{"compound": "Rb10Sr5Ga2Sb10Pb3", "space_group": "P-1", "method": "ML-HSE06", "estimated energy gap [eV]": 1.06}
{"compound": "a-S88Ge12", "method": "ML-r2SCAN", "remark": "a learned potential made the glass", "static dielectric constant": 4.95}
{"compound": "MgV10Cu7", "space_group": "C2/m", "method": "ML-r2SCAN", "bulk modulus B [GPa]": 140}
{"compound": "WB2/AlN(10-10) contact", "method": "ML-r2SCAN", "areal energy density of the interface [J/m²]": 2.42}